A fitted model's guesses for materials that may not exist:

ML-r²SCAN+rVV10 predicts that the Sb(01-12)/single-layer WSSe (Se side down) junction has a rigid work of separation of 0.3 J m-2.
ML-r²SCAN+rVV10 predicts that the Ti3C2Cl2/single-layer SnO junction has a rigid work of separation of 0.2 J m-2.
ML-r²SCAN+rVV10 predicts that the Al(110)/single-layer WSSe (Se side down) junction has a rigid work of separation of 0.5 J m-2.
ML-r²SCAN+rVV10 gives monolayer PtTe2 on TaSe2 a rigid work of separation of 0.3 J m-2.
ML-r²SCAN+rVV10 predicts that the TaSe2/single-layer BiOBr junction has a rigid work of separation of 0.2 J m-2.
ML-r²SCAN+rVV10 gives the ZrSiSe/single-layer BiOI junction a rigid work of separation of 0.2 J m-2.
ML-r²SCAN+rVV10 predicts that the Au(110)/single-layer ZrS2 junction has a rigid work of separation of 0.8 J m-2.
ML-r²SCAN+rVV10 predicts that monolayer MoS2 on Mg(10-10) has a rigid work of separation of 0.7 J m-2.